Estimated by a model fitted to DFT

film of NdPt₂ (100) (Fd3̄m) on Pd (110) (Fm3̄m) by estimated r2SCAN+rVV10 -> interfacial work of separation 3.96 J m-2
Pm-3m TiIr3(110) on P63/mcm Hf5Ge3(10-10) by estimated r2SCAN+rVV10 -> interfacial work of separation 5.71 J m-2
film of Pt (110) (Fm3̄m) on Mo₂C (101) (Pbcn) by estimated r2SCAN+rVV10 -> interfacial work of separation 5.08 J m-2
film of Pt₂Si₃ (0001) (P6₃/mmc) on HfB₁₂ (111) (Fm3̄m) by estimated r2SCAN+rVV10 -> interfacial work of separation 3.04 J m-2